Rough figures, taken from calculations and perturbed at random.

Going by approximate r²SCAN, the upper limit of the migration energy for three-dimensional diffusion for diffusion of interstitial indium in AlN (q=+1) (remark: r2SCAN's barrier changed by +0.47 eV from the smaller supercell to the larger, so it may not be converged in the cell's size) should be 1.70 eV.
Next is substitutional C on the N site at the In0.25Ga0.75N/GaN(0001) interface (2.85×10¹⁴/cm²), where approximate r²SCAN puts the segregation energy from bulk In0.25Ga0.75N at 0.1 eV.
For reference, the approximate r²SCAN trap level E_t − E_v (0/2+) for a complex of silicon incorporated on the yttrium sublattice and fluorine incorporated on the oxygen sublattice in cubic Y2O3 is 3.96 eV.
In approximate HSE, the segregation energy from bulk InP associated with the Mg-for-Ga or Mg-for-In substitution at the heterointerface of In0.5Ga0.5As on (001)-oriented InP (1.43×10¹⁴/cm²) is -0.1 eV.
If you need the segregation energy from bulk GaAs for the Sc-for-Al or Sc-for-Ga substitution at the heterointerface of AlAs on (001)-oriented GaAs (0.78×10¹⁴/cm²), approximate r²SCAN gives -0.12 eV.
The approximate r²SCAN functional places the binding energy of the complex (energy released on pairing) for (O_i-O_i)⁴⁻ formed from O_i²⁻ + O_i²⁻ for a complex of an oxygen self-interstitial and an oxygen self-interstitial in bixbyite Y2O3 (remark: O_i–O_i(-4) is lower with its parts further apart) at -0.9 eV.
